Task: estimate the ML-r2SCAN on a learned potential's paths result for migration of the H vacancy in Cu(NH3)2CO3 in P21/c (ion charge: 1, path: the easiest).
Answer: migration barrier 0.6 eV

Task: estimate the ML-r²SCAN result for the (0001) facet of lithium aluminum sulfide (LiAlS2) in R-3m.
Answer: ionization energy 4.1 eV

Task: estimate the ML-RPBE result for the (111) surface of Ir6Mn2B8Br3 in Fd-3m.
Answer: adsorption energy of OOH by RPBE 3.5 eV

Q: What does ML-r2SCAN+rVV10 give for C2/c LuNbO4(110) on R-3m RbTbS2(10-14) (remark: this method failed a lab check)?
A: The work of separation is 1.0 J/m².

Q: What does ML-r2SCAN+rVV10 with HSE06 band edges give for 1L GaTe/Ta(110) (remark: this method failed a lab check)?
A: The electron barrier is 0.7 eV.

Q: What does ML-r2SCAN+U+rVV10 give for the (102) surface of V2SiO6 in Pnma?
A: The ionization energy is 6.4 eV.

Q: What does ML-HSE06 give for niobium tungsten oxide (Nb8W6O7) in P4/mmm?
A: The predicted band gap is 0.0 eV.

Task: estimate the ML-r²SCAN result for Al2SiGeO7 in Cm.
Answer: mean lattice thermal conductivity with one isotope of each element at 300 K by the Boltzmann equation in r2SCAN 26 W/(m K)

Q: What does ML-r2SCAN+rVV10 give for the Ba-Sr-Pt compound Ba3SrPt in Pmn21?
A: The bulk modulus is 14 GPa.

Task: estimate the ML-HSE06 + spin-orbit coupling result for the ZnMgS (Zn content 18.75%)/HgMgS (Hg content 6.25%) interface grown on InSb(001) (remark: this method failed a lab check).
Answer: hole barrier from the first layer into the second 0.0 eV

Q: What does an ML model of a learned potential give for melt-quenched amorphous SiO2-Ta2O5-TiO2-Al2O3 (molar ratio 56.2:16.9:18.7:8.1)?
A: The density is 3.7 g/cm³.

Q: What does ML-r²SCAN give for the Ta-Ti compound Ta4Ti5 in I4/mmm?
A: The formation energy is 0.1 eV per atom.

Q: What does ML-r²SCAN give for the (111) facet of titanium silver telluride (Ti3AgTe) in Pm-3m?
A: The work function is 4.0 eV.

Q: What does ML-r2SCAN with HSE06 band edges give for Bi/CdS(0001) (remark: this method failed a lab check)?
A: The electron barrier is 0.3 eV.

Task: estimate the ML-r2SCAN+rVV10 result for Fm-3m Ni(100) on Fm-3m PbS(111) (remark: this method failed a lab check).
Answer: work of separation 1.6 J/m²

Task: estimate the ML-r²SCAN result for a dilute Cr solute in Au in Fm-3m.
Answer: heat of solution from its element -0.3 eV

Q: What does ML-r2SCAN with HSE06 band edges give for S_Zn in cadmium zinc sulfide (CdZn2S3) in Fdd2 (remark: further charges may be stable)?
A: The transition level above valence band (0/-1) is 1.9 eV.

Q: What does ML-r²SCAN give for La3Y3Al2Ag6Pt in P4/mmm?
A: The predicted band gap is 0.0 eV.

Task: estimate the ML-r²SCAN result for the La-Sc-Ag compound La2ScAg in P21/m.
Answer: bulk modulus 40 GPa

Task: estimate the ML-r²SCAN result for Hf3Sc4Tc3Sn3Ge3 in C2221.
Answer: formation energy -0.7 eV per atom

Task: estimate the ML-r2SCAN+rVV10 result for C14H12Br2O2 in P-1.
Answer: electron effective mass 4 electron masses

Task: estimate the ML-DD-RSH-CAM result for Mg_Li in Li4AlBrN2 in P41 (remark: further charges may be stable).
Answer: transition level above valence band (+1/0) 4.8 eV

Q: What does ML-r2SCAN with HSE06 band edges give for C on O's site in Sr6ScAl(BO3)6 in R-3 (remark: further charges may be stable)?
A: The transition level above valence band (0/-1) is 3.3 eV.

Q: What does ML-r²SCAN give for a crystalline HfSbN2 gate electrode on a-HfO2, with 2 interfacial O atoms per nm² (remark: a learned potential made the glass; this method failed a lab check)?
A: The effective work function is 4.2 eV.

Task: estimate the ML-r²SCAN result for ordered Na0.5Li0.5ZnAs in I-42d.
Answer: formation energy -0.5 eV per atom

Q: What does ML-r²SCAN give for amorphous Ti58Al33Co9 oxide (remark: a learned potential made the glass)?
A: The static dielectric constant is 20.

Task: estimate the ML-HSE06 + spin-orbit coupling result for Si0.8125Ge0.1875/Si0.53125Ge0.46875 on Si0.53125Ge0.46875(001) (remark: this method failed a lab check).
Answer: hole barrier from the first layer into the second -0.2 eV

Task: estimate the ML-r²SCAN result for the ScGeF7 (100) surface in P21/m (from the bulk band edges).
Answer: ionization energy 11.0 eV

Task: estimate the ML-r²SCAN result for the (001) surface of TiVCoHg in P4/nmm.
Answer: work function 4.3 eV

Q: What does ML-r²SCAN give for the (71-2) facet of silver mercury indium sulfide (AgHgInS3) in Cm?
A: The ionization energy is 5.9 eV.

Task: estimate the ML-r²SCAN result for melt-quenched amorphous Hf0.81Si0.19O1.43N0.38 (remark: a learned potential made the glass).
Answer: static dielectric constant 18

Q: What does ML-r²SCAN give for neutral V_Cu in Ag-Cu-Al compound AgCuAl2 in Fm-3m (under copper-rich conditions)?
A: The formation energy is -0.1 eV.